Estimates, from a fitted model

Columns: ML-estimated longitudinal velocity [km/s]; ML-estimated hardness [GPa]
MnCa3Ge4Cu3: 4.9 4.67
Mg3Al2Sn0.2Ge2.8O12: 7.8 12.5
Zr3GeC2 (P63/mmc, #194): 6.9 4.07
Ca0.05Ba0.95Nd2ZnO5: 5.3 7.3
CaCuAs2: 4.4 2.91
Ru0.8Ir0.2: 6.3 3.68
Na2Zn2SiO5: 5.8 4.66
NaAlGe2O6: 6.9 10.8
Nd0.9Dy0.1Ta3O9: 5.8 9.3
FeZr: 5.5 5.01
Ca1.3Gd0.7CoO4: 6.4 7.3
InSnSe3: 3.0 1.38
Ba2GeO4 (Pnma, #62): 4.5 3.75
NbIrSb: 4.7 5.7
LuZrAs (F-43m): 4.4 5.9
GaHg(CN)4: 3.5 1.58
CS: 2.8 1.09
ErCoGe: 4.6 5.8
Fe0.11Pd0.89: 4.7 1.73
BaSr3Cd2Ag12Sb8: 3.2 1.75
Cu0.69Ag0.31InTe2: 3.4 1.63
AgRb2Cl3 (R-3, #148): 3.0 0.317
Ag2Se0.9S0.1: 3.0 0.383
Hg1.25Zn0.75Si0.79Ge0.2Sb0.01: 3.3 2.61
Ti7Te3: 4.8 4.39
TaI5: 1.9 0.88
RbEu(FeP)4: 4.7 6.4
LiLuGe: 4.4 4.89
Co2MnSn0.39Sb0.61: 5.5 6.2
Cd2Ge2AsP3 (C2): 4.9 6.4
Hg0.04BiPb0.96: 2.3 0.501
TeCoSb: 4.8 7.1